Thanks — so K10Ti2Te3S6 has an ML-estimated electron affinity of 0.73 eV, right?